Estimates from a network trained on simulations for real and hypothetical materials (not calculations).

| Crystal | Theory | Remark | E-modulus [GPa] |
|---|---|---|---|
| amorphous Ge14Si7Te60Se19 | ML-r2SCAN+rVV10 | a learned potential made the glass | 17.5 |
| amorphous Hf47Si45Zr8 oxide | ML-r2SCAN+rVV10 | a learned potential made the glass | 98 |
| amorphous Ge30Ga22Te48 | ML-r2SCAN+rVV10 | a learned potential made the glass | 34.7 |
| amorphous Sn73Al20Ge7 oxide | ML-r2SCAN+rVV10 | a learned potential made the glass | 133 |